Estimates, from a fitted model

# ML-estimated volume per atom [Å³]; ML-estimated enthalpy of formation from the elements [eV/atom]
I4NpO2Rb3: 36, -1.94
Ce3SmAm4P3Se8: 26, -1.92
Sc6UO12: 12.0, -3.79
NpTi5H3Cl2O5: 12.2, -2.24
ThInSn2: 26, -0.50
LiZrUO5: 12.6, -3.36
NpLiPO (P4/nmm): 15.5, -2.13
Cs2ThSnAs2Se9: 32, -0.89
CsMoU3: 31, 0.11
Ca3NpH2O6: 12.7, -2.88
UCdS3: 23, -1.39
U3Cu8Re2O24: 13.3, -1.82
CaPo: 35, -1.58
V2PuH2CO6: 10.8, -2.20
ThO0.1Se0.9: 24, -1.90
Th3N3.4Sb0.6: 19.1, -1.80
UZn2Se3O14: 14.2, -1.46
KNa3ThAsF13: 14.3, -3.23
Na2U2TiO8F2: 14.2, -3.18
ThMnGe2: 19.6, -0.59
Th0.9Pt0.1Ir3: 17.7, -0.70
YbUH2NO7: 12.4, -2.24
UCuIn: 21, -0.14
Mn3H2U2O10: 11.9, -2.48
U2Al6W: 18.3, -0.29
TcH3U2Cl2O2: 15.4, -1.76
Rb2U2K12O23F6: 17.7, -1.96
U5Ga2.25Al0.75: 22, -0.23
C6H2TcFePu2: 11.3, -0.22
KUAsO6: 16.7, -2.48
UAuSn (F-43m): 25, -0.44
K3NaNp4H4Te4O26: 14.4, -2.01